# A fitted model's guesses for possibly hypothetical materials

Li3Ti2CN5 (P21), (021) surface by ML-r2SCAN meta-GGA => E_vac − E_VBM 4.19 eV
(101)-oriented orthorhombic PdSe2 surface (Pbca), from the bulk band edges by ML-HSE06 hybrid DFT => E_vac − E_VBM 5.42 eV
Sc in Al at 800 K by ML-r2SCAN meta-GGA => grain boundary segregation free energy -0.36 eV
(010)-oriented orthorhombic MgRh2Ge2O8 surface (Imm2), from the bulk band edges by ML-HSE06 hybrid DFT => E_vac − E_VBM 7.14 eV